{"compound": "CsMg2Ge3P2", "space_group": "No. 166", "method": "ML-PBEsol", "shear modulus G [GPa]": 24}
{"compound": "SrY3Ir (101)", "space_group": "No. 11", "method": "ML-PBEsol", "WF [eV]": 2.7}
{"compound": "amorphous SnO2-In2O3-SiO2 (26.2 mol% SiO2 and 19 mol% In2O3, balance SnO2)", "method": "ML-r²SCAN", "remark": "a learned potential made the glass", "zero-frequency dielectric constant": 13}
{"compound": "MnGe", "space_group": "P63/mmc", "method": "ML-r²SCAN", "shear modulus G [GPa]": 54}